Surrogate-model predictions

ML-estimated r2SCAN+rVV10 run on Ca2V2O7(100) on an InTaO4(010) substrate finished: work per unit area to separate the interface into two free surfaces = 1.13 J m-2
ML-estimated r2SCAN+rVV10 run on Pbam Y4C5(010) on P21/m TaSe3(001) finished: work per unit area to separate the interface into two free surfaces = 1.97 J m-2
ML-estimated r2SCAN+rVV10 run on Mg(0001) on a CaTa4O11(11-20) substrate (remark: this method failed a lab check: work of separation) finished: work per unit area to separate the interface into two free surfaces = 1.43 J m-2
ML-estimated r2SCAN+rVV10 run on Ru(0001) on a hexagonal C(0001) substrate finished: work per unit area to separate the interface into two free surfaces = 0.78 J m-2
ML-estimated r2SCAN+rVV10 run on SrTl(110) on a LaNi2(100) substrate finished: work per unit area to separate the interface into two free surfaces = 1.72 J m-2
ML-estimated r2SCAN+rVV10 run on PdCoO2(01-12) on an AgGaTe2(101) substrate (remark: this method failed a lab check: work of separation) finished: work per unit area to separate the interface into two free surfaces = 0.76 J m-2
ML-estimated r2SCAN+rVV10 run on Mo3Si(110) on a Rb2TeCl6(110) substrate (remark: this method failed a lab check: work of separation) finished: work per unit area to separate the interface into two free surfaces = 2.35 J m-2
ML-estimated r2SCAN+rVV10 run on Au(111) on a CuS2(110) substrate finished: work per unit area to separate the interface into two free surfaces = 0.88 J m-2